Estimates, from a fitted model

Table. ML-estimated band gap [electron-volts].
Na2BaSiS4, 4.24
Rb6Al0.2B0.8As3, 1.19
ZrBiTe3, 0.12
TaZn2P2.25N0.75, 1.19
Zn3MnO2(NO3)2, 3.13
CeEuNaS3 (Pnma), 2.14
K5SnMo2As7, 0.90
Sr2Bi2Te3S2, 0.66
Ho0.95Dy0.05MnO3, 1.34
PPdS0.98Se0.02, 1.36
Cs4BiAs3S7, 1.72
Ag2NaS4Ta (I-42m), 2.50
Na3InTe3, 2.01
Mn4.98Fe0.02O8, 1.44
Ga4GeS7, 3.22
RbNi2BCl2O3, 3.64
RbSrPS4, 3.89
CsZn2BS3Br2, 4.80
La0.94Sb0.06ScTeO6, 4.10
Ge0.03Si0.97 (Fd-3m), 1.10
NaCe0.97La0.03S3, 2.12
Cu0.55Ag0.16Au0.24InTe2, 0.83
Zr4Tl2O9, 3.46
SnBrCl, 3.53
CrSi0.1Ge0.9Te3, 0.36
HCu3Se2, 1.62
In0.9989Mn0.0011N (P63mc), 0.78
Ge2S, 1.03
Rb2HfI6, 2.58
SiAg2S3 (Cmc21), 2.78
Ge0.2Te0.35Pb0.65Se0.8, 0.51
Na2P3, 1.34